* GaSb/In$_{0.75}$Al$_{0.1875}$Ga$_{0.0625}$As heterostructure on InAs(110): ML-HSE06 with spin–orbit coupling (remark: this method failed a lab check) valence-band edge of the first layer above that of the second layer 0.68 eV
* Cd$_{0.3125}$Mg$_{0.6875}$S$_{0.625}$Te$_{0.375}$/Zn$_{0.4375}$Hg$_{0.5625}$Se heterostructure on InP(001): ML-HSE06 with spin–orbit coupling (remark: this method failed a lab check) valence-band edge of the first layer above that of the second layer -0.09 eV
* Cd$_{0.8125}$Zn$_{0.1875}$Se/Hg$_{0.3125}$Cd$_{0.6875}$S$_{0.875}$Se$_{0.125}$ heterostructure on GaSb(001): ML-HSE06 with spin–orbit coupling (remark: this method failed a lab check) valence-band edge of the first layer above that of the second layer 0.11 eV
* Ga$_{0.5}$Al$_{0.5}$As/ZnTe$_{0.125}$Se$_{0.875}$ heterostructure on ZnSe$_{0.9375}$Te$_{0.0625}$(110): ML-HSE06 with spin–orbit coupling (remark: this method failed a lab check) valence-band edge of the first layer above that of the second layer 0.51 eV
* Ga$_{0.75}$In$_{0.25}$N/Ga$_{0.9375}$Al$_{0.0625}$N heterostructure on GaN(0001): ML-HSE06 with spin–orbit coupling (remark: this method failed a lab check) valence-band edge of the first layer above that of the second layer 0.35 eV
* Al$_{0.9375}$In$_{0.0625}$P/Cd$_{0.375}$Zn$_{0.625}$S heterostructure on GaAs(001): ML-HSE06 with spin–orbit coupling (remark: this method failed a lab check) valence-band edge of the first layer above that of the second layer 0.68 eV
* MgTe$_{0.25}$S$_{0.75}$/GaP heterostructure on InP(110): ML-HSE06 with spin–orbit coupling (remark: this method failed a lab check) valence-band edge of the first layer above that of the second layer -1.11 eV
* In$_{0.5625}$Al$_{0.0625}$Ga$_{0.375}$As/Al$_{0.5625}$In$_{0.4375}$As heterostructure on GaSb(110): ML-HSE06 with spin–orbit coupling (remark: this method failed a lab check) valence-band edge of the first layer above that of the second layer 0.21 eV
* In$_{0.3125}$Ga$_{0.6875}$As$_{0.75}$Sb$_{0.25}$/MgSe$_{0.9375}$S$_{0.0625}$ heterostructure on InAs(001): ML-HSE06 with spin–orbit coupling (remark: this method failed a lab check) valence-band edge of the first layer above that of the second layer 2.01 eV
* Ga$_{0.3125}$In$_{0.6875}$As/In$_{0.125}$Al$_{0.625}$Ga$_{0.25}$As$_{0.5}$Sb$_{0.5}$ heterostructure on Al$_{0.875}$Ga$_{0.125}$As(001): ML-HSE06 with spin–orbit coupling (remark: this method failed a lab check) valence-band edge of the first layer above that of the second layer -0.18 eV
* Ge/Si$_{0.15625}$Ge$_{0.78125}$Sn$_{0.0625}$ heterostructure on Ge(110): ML-HSE06 with spin–orbit coupling (remark: this method failed a lab check) valence-band edge of the first layer above that of the second layer 0.02 eV
* GaSb$_{0.9375}$As$_{0.0625}$/Ga$_{0.4375}$Al$_{0.5625}$As heterostructure on InP(001): ML-HSE06 with spin–orbit coupling (remark: this method failed a lab check) valence-band edge of the first layer above that of the second layer 0.97 eV
* ZnS0.5Te0.5/In0.75Al0.25P on GaAs(001): ML-HSE06 with spin–orbit coupling (remark: this method failed a lab check) valence-band edge of the first layer above that of the second layer 0.16 eV
* GaAs/Mg$_{0.625}$Zn$_{0.375}$Te heterostructure on CdSe$_{0.6875}$Te$_{0.3125}$(001): ML-HSE06 with spin–orbit coupling (remark: this method failed a lab check) valence-band edge of the first layer above that of the second layer 0.88 eV
* In$_{0.875}$Al$_{0.125}$As$_{0.875}$P$_{0.125}$/In$_{0.75}$Al$_{0.25}$As$_{0.25}$P$_{0.75}$ heterostructure on InP(001): ML-HSE06 with spin–orbit coupling (remark: this method failed a lab check) valence-band edge of the first layer above that of the second layer 0.39 eV
* Ga$_{0.5625}$In$_{0.4375}$P/Al$_{0.75}$In$_{0.25}$As heterostructure on Al$_{0.125}$Ga$_{0.875}$P(001): ML-HSE06 with spin–orbit coupling (remark: this method failed a lab check) valence-band edge of the first layer above that of the second layer -0.21 eV
* In0.5Ga0.5As0.1875P0.8125/GaAs0.375Sb0.625 on InP(001): ML-HSE06 with spin–orbit coupling (remark: this method failed a lab check) valence-band edge of the first layer above that of the second layer -0.70 eV
* AlP/Ga$_{0.4375}$Al$_{0.5625}$As heterostructure on In$_{0.25}$Ga$_{0.75}$As(001): ML-HSE06 with spin–orbit coupling (remark: this method failed a lab check) valence-band edge of the first layer above that of the second layer -0.53 eV
* In$_{0.25}$Al$_{0.125}$Ga$_{0.625}$As/Ga$_{0.8125}$In$_{0.1875}$As heterostructure on GaAs(001): ML-HSE06 with spin–orbit coupling (remark: this method failed a lab check) valence-band edge of the first layer above that of the second layer -0.05 eV
* In0.4375Ga0.5625As/Al0.3125Ga0.6875P on GaAs(001): ML-HSE06 with spin–orbit coupling (remark: this method failed a lab check) valence-band edge of the first layer above that of the second layer 0.63 eV
* In$_{0.8125}$Ga$_{0.1875}$As$_{0.6875}$P$_{0.3125}$/In$_{0.5}$Ga$_{0.5}$As$_{0.5}$Sb$_{0.5}$ heterostructure on Si$_{0.25}$Ge$_{0.75}$(001): ML-HSE06 with spin–orbit coupling (remark: this method failed a lab check) valence-band edge of the first layer above that of the second layer -0.68 eV
* In0.25Ga0.75N/In0.1875Al0.5625Ga0.25N on AlN(0001): ML-HSE06 with spin–orbit coupling (remark: this method failed a lab check) valence-band edge of the first layer above that of the second layer 0.49 eV
* Ga$_{0.25}$In$_{0.75}$Sb/GaSb$_{0.8125}$As$_{0.1875}$ heterostructure on In$_{0.75}$Ga$_{0.25}$Sb(001): ML-HSE06 with spin–orbit coupling (remark: this method failed a lab check) valence-band edge of the first layer above that of the second layer -0.19 eV
* MgTe$_{0.375}$S$_{0.625}$/Al$_{0.4375}$Ga$_{0.5625}$As$_{0.4375}$P$_{0.5625}$ heterostructure on GaAs(001): ML-HSE06 with spin–orbit coupling (remark: this method failed a lab check) valence-band edge of the first layer above that of the second layer -0.41 eV
* Ge$_{0.15625}$Si$_{0.84375}$/Ge$_{0.5}$Si$_{0.5}$ heterostructure on Si$_{0.03125}$Ge$_{0.96875}$(001): ML-HSE06 with spin–orbit coupling (remark: this method failed a lab check) valence-band edge of the first layer above that of the second layer -0.15 eV
* InAs/Al$_{0.3125}$Ga$_{0.6875}$As$_{0.8125}$Sb$_{0.1875}$ heterostructure on MgS(110): ML-HSE06 with spin–orbit coupling (remark: this method failed a lab check) valence-band edge of the first layer above that of the second layer 0.25 eV
* GaP$_{0.25}$As$_{0.75}$/AlAs heterostructure on AlAs$_{0.75}$P$_{0.25}$(001): ML-HSE06 with spin–orbit coupling (remark: this method failed a lab check) valence-band edge of the first layer above that of the second layer 0.47 eV
* AlP/Zn$_{0.9375}$Cd$_{0.0625}$S$_{0.8125}$Te$_{0.1875}$ heterostructure on InP(001): ML-HSE06 with spin–orbit coupling (remark: this method failed a lab check) valence-band edge of the first layer above that of the second layer 0.02 eV
* Ga$_{0.1875}$In$_{0.8125}$P/Mg$_{0.4375}$Zn$_{0.5625}$Te heterostructure on CdTe(110): ML-HSE06 with spin–orbit coupling (remark: this method failed a lab check) valence-band edge of the first layer above that of the second layer 0.37 eV
* GaAs0.8125Sb0.1875/AlAs on Si0.34375Ge0.65625(001): ML-HSE06 with spin–orbit coupling (remark: this method failed a lab check) valence-band edge of the first layer above that of the second layer 0.91 eV
* Al$_{0.3125}$In$_{0.6875}$As/InSb$_{0.4375}$As$_{0.5625}$ heterostructure on GaAs$_{0.25}$Sb$_{0.75}$(001): ML-HSE06 with spin–orbit coupling (remark: this method failed a lab check) valence-band edge of the first layer above that of the second layer -0.70 eV
* ZnO/Mg$_{0.1875}$Cd$_{0.125}$Zn$_{0.6875}$O heterostructure on GaN(10$\bar{1}$0): ML-HSE06 with spin–orbit coupling (remark: this method failed a lab check) valence-band edge of the first layer above that of the second layer 0.13 eV